Neural-network predictions for possibly hypothetical materials.

Within ML-hybrid DFT (HSE06), the (001) surface of monoclinic LaAgMgSe₃ in P2₁/m, no. 11 (from the bulk band edges) is found to have an ionization potential of 5.70 eV.
The (110) surface of CaMg3HfN4 in I41/a (from the bulk band edges) was studied in ML-DFT (r2SCAN), where its ionization potential equals 3.65 eV.
The (010) surface of orthorhombic InTa₃O₉ in Pnma, no. 62 (from the bulk band edges) was studied in ML-DFT (r2SCAN), where its ionization potential equals 7.46 eV.
The (111) surface of cubic SiS₂ in Pa3̄, no. 205 (from the bulk band edges) was studied in ML-DFT (r2SCAN), where its ionization potential equals 6.38 eV.